Estimates, from a fitted model

For each compound: ML-estimated band gap [eV]; ML-estimated static dielectric constant
Rb₃Nb₂AsS₁₁, 2.04 9
NbTl2Cu2S4 (P42/mcm), 2.02 11
EuMn₁.₉₆Zn₀.₀₄As₂, 0.79 14
MgAs₂, 1.58 13
Mg₀.₄₉Ni₂.₅₁O₄, 1.05 11
TeAs₀.₂I₁.₈, 1.21 17
GaBP2 (F-43m), 2.09 11
BaNiSO, 1.03 19